According to ML-hybrid DFT (HSE06), non-crystalline Mg24.1Si20.6O35.4N19.9 (remark: a learned potential made the glass) has an estimated gap with tail states of 4.00 eV. According to ML-hybrid DFT (HSE06), non-crystalline Y17.4Si14.3Mg4.5Ti1.5O62.3 (remark: a learned potential made the glass) has an estimated gap with tail states of 5.02 eV. According to ML-hybrid DFT (HSE06), non-crystalline GeS9 (remark: a learned potential made the glass) has an estimated E_gap (excl. tail states) of 3.26 eV. At the ML-r²SCAN+D3 level, non-crystalline gallium-germanium-tellurium-selenium (15 at.% Ga, 35 at.% Ge, 20 at.% Te and 30 at.% Se) (remark: a learned potential made the glass) shows an estimated E_gap (excl. tail states) of 1.32 eV. According to ML-hybrid DFT (HSE06), non-crystalline Si34.8Sc1.4O47.8N15.9 (remark: a learned potential made the glass) has an estimated gap with tail states of 4.54 eV. At the ML-r²SCAN+D3 level, non-crystalline gallium-tellurium-selenium (16 at.% Ga, 42 at.% Te and 42 at.% Se) (remark: a learned potential made the glass) shows an estimated E_gap (excl. tail states) of 1.05 eV. According to ML-hybrid DFT (HSE06), non-crystalline gallium-germanium-arsenic-tellurium-selenium (7 at.% Ga, 29 at.% Ge, 38 at.% As, 22 at.% Te and 4 at.% Se) (remark: a learned potential made the glass) has an estimated E_gap (excl. tail states) of 1.48 eV. According to ML-hybrid DFT (HSE06), non-crystalline Si29.7Y5.2O60.5N4.6 (remark: a learned potential made the glass) has an estimated gap with tail states of 5.20 eV. According to ML-hybrid DFT (HSE06), non-crystalline Si21.5Al15.8Y3.2O35.7N23.8 (remark: a learned potential made the glass) has an estimated gap with tail states of 4.36 eV. At the ML-r²SCAN+D3 level, non-crystalline barium-arsenic-selenium (13 at.% Ba, 32 at.% As and 55 at.% Se) (remark: a learned potential made the glass) shows an estimated E_gap (excl. tail states) of 1.75 eV. At the ML-hybrid DFT (HSE06) level, non-crystalline La34.4Sc6.3Li3.2Y1.4O34.5N20.2 (remark: a learned potential made the glass) shows an estimated gap with tail states of 2.98 eV. According to ML-hybrid DFT (HSE06), non-crystalline Si24.3Sr19.1O33.9N22.6 (remark: a learned potential made the glass) has an estimated gap with tail states of 3.77 eV. At the ML-DFT (r2SCAN) level, amorphous Se88Y12 oxynitride with 36% N (remark: a learned potential made the glass) shows an estimated gap with tail states of 2.29 eV. According to ML-DFT (r2SCAN), non-crystalline Ti18.3Si15O66.7 (remark: a learned potential made the glass) has an estimated gap with tail states of 3.09 eV. According to ML-hybrid DFT (HSE06), non-crystalline indium-germanium-silicon-selenium-sulfur (7 at.% In, 13 at.% Ge, 39 at.% Si, 4 at.% Se and 37 at.% S) (remark: a learned potential made the glass) has an estimated E_gap (excl. tail states) of 2.11 eV. According to ML-hybrid DFT (HSE06), non-crystalline Si31.3Al7.3O36.8N24.5 (remark: a learned potential made the glass) has an estimated gap with tail states of 4.65 eV. At the ML-DFT (r2SCAN) level, amorphous Ge87Mg8Al5 oxynitride with 26% N (remark: a learned potential made the glass) shows an estimated gap with tail states of 2.70 eV. According to ML-r²SCAN+D3, non-crystalline gallium-silicon-arsenic-antimony-tellurium (8 at.% Ga, 11 at.% Si, 31 at.% As, 15 at.% Sb and 35 at.% Te) (remark: a learned potential made the glass) has an estimated E_gap (excl. tail states) of 1.16 eV. At the ML-DFT (r2SCAN) level, amorphous Si69Sr31 oxide (remark: a learned potential made the glass) shows an estimated gap with tail states of 4.31 eV. According to ML-DFT (r2SCAN), non-crystalline Si27.9Sc4.5Y2.1O65.6 (remark: a learned potential made the glass) has an estimated gap with tail states of 4.62 eV. According to ML-r²SCAN+D3, amorphous Si13Sb87 (remark: a learned potential made the glass) has an estimated E_gap (excl. tail states) of 1.10 eV. According to ML-hybrid DFT (HSE06), amorphous Ni41As40Ti19 oxide (remark: a learned potential made the glass) has an estimated gap with tail states of 4.24 eV. According to ML-hybrid DFT (HSE06), amorphous Sb61Mg32Y7 oxide (remark: a learned potential made the glass) has an estimated gap with tail states of 3.87 eV. At the ML-DFT (r2SCAN) level, amorphous Al56Sb37Sc7 oxynitride with 30% N (remark: a learned potential made the glass) shows an estimated gap with tail states of 2.36 eV.